SnNiO<sub>3</sub> is characterized by an ML-estimated C11 of 305 GPa. Ti<sub>0.7</sub>V<sub>0.3</sub> is characterized by an ML-estimated C11 of 140 GPa. Mn<sub>2.43</sub>Fe<sub>0.47</sub>Ca<sub>0.12</sub>Al<sub>1.98</sub>Sn<sub>1.68</sub>Ti<sub>1.32</sub>O<sub>12</sub> is characterized by an ML-estimated C11 of 320 GPa. Ta<sub>0.4</sub>Nb<sub>0.6</sub> (Im-3m, no. 229) is characterized by an ML-estimated C11 of 246 GPa. SnMn is characterized by an ML-estimated C11 of 124 GPa.